Estimates for ideal, clean interfaces

ML-estimated r2SCAN+rVV10 predicts that Ag(111) on LiF(110) (rock salt structure) (remark: this method failed a lab check: a work of adhesion's change between two substrates) has an ideal work of separation (W<sub>sep</sub>) of 0.47 J m-2.

ML-estimated r2SCAN+rVV10 gives P6<sub>3</sub>/mmc V<sub>2</sub>AlC(0001) on I-42d CuBS<sub>2</sub>(101) (remark: this method failed a lab check: work of separation) a separation work of 3.14 J m-2.

ML-estimated r2SCAN+rVV10 gives Im-3m Ta(110) on Cmcm YGe(111) a separation work of 3.32 J m-2.

ML-estimated r2SCAN+rVV10 predicts that Fm-3m Co<sub>2</sub>MnSi(211) on Fm-3m Rb<sub>2</sub>O(111) (remark: this method failed a lab check: work of separation) has a separation work of 0.68 J m-2.